Estimates, from a fitted model

# ML-estimated tensile modulus [GPa]; ML-estimated shear modulus [GPa]; ML-estimated Debye temperature [K]
WNbV 182, 67, 320
ordered HfSe₀.₂₅S₁.₇₅ 65, 27.2, 230
Ga4Cu9 143, 52, 360
Co₂Ni 219, 83, 460
BaSbGa 56, 23.1, 210
TlAsH2O3 23.5, 9.0, 190
Ta₀.₈₆Zr₀.₁₄C 514, 220, 610
BaSr₄Co₂O₄ (P4/ncc) 59, 22.7, 250
Mg0.95Pb0.05 49.1, 18.7, 340
Cs₂Ge₂O₅ 42.5, 16.4, 230
PbAu₅ 61, 20.8, 140
Ca0.76Al0.24N 127, 51, 510
Cs3P11 (Pbcn) 18.2, 7.2, 160
AsCuS2 74, 29.9, 300
AlC₃Hf₄ 315, 136, 480
C3CoS3Sr3 60, 23.5, 290
Hf₀.₀₄Zr₀.₉₆C₀.₉₄ 399, 168, 690
DyO₂ 190, 74, 420
CuSi 157, 60, 430
In₀.₉Pb₀.₁ 18.9, 6.9, 110
Mn₀.₆Al₀.₄Fe₃ 194, 74, 430
FeAu₂ (Pmmn) 113, 40.2, 210
Zr₀.₂₃V₀.₇₇C 433, 187, 850